H-terminated diamond(001)–Hf3Rh5 interface / ML-r2SCAN with HSE06 band edges (remark: this method failed a lab check) / φ_Bn 4.48 eV
GaAs(001)–InP3 interface / ML-r2SCAN with HSE06 band edges (remark: this method failed a lab check) / φ_Bn 0.66 eV
Si(111)–Y2Au interface / ML-r2SCAN with HSE06 band edges (remark: this method failed a lab check) / φ_Bn 0.24 eV
BAs(001)–YGa2 interface / ML-r2SCAN with HSE06 band edges (remark: this method failed a lab check) / φ_Bn 1.10 eV
Si(110)–Co2Si interface, with Sc segregated at the interface / ML-r2SCAN with HSE06 band edges (remark: this method failed a lab check) / φ_Bn 0.35 eV
Ti2Cu3 on α-Ga2O3(0001) / ML-r2SCAN with HSE06 band edges (remark: this method failed a lab check) / φ_Bn 0.10 eV
6H-SiC(0001)–Ti2Ga interface / ML-r2SCAN with HSE06 band edges (remark: this method failed a lab check) / φ_Bn 0.69 eV
Hf5Ge3 on 3C-SiC(110) / ML-r2SCAN with HSE06 band edges (remark: this method failed a lab check) / φ_Bn 0.48 eV
AuAl2 on Ge(110) / ML-r2SCAN with HSE06 band edges (remark: this method failed a lab check) / φ_Bn 0.67 eV
YTe on InP(001) / ML-r2SCAN with HSE06 band edges (remark: this method failed a lab check) / φ_Bn 0.15 eV
ZnO(000-1)–TaPd2 interface / ML-r2SCAN with HSE06 band edges (remark: this method failed a lab check) / φ_Bn 0.37 eV
TiB on 4H-SiC(000-1) / ML-r2SCAN with HSE06 band edges (remark: this method failed a lab check) / φ_Bn 0.91 eV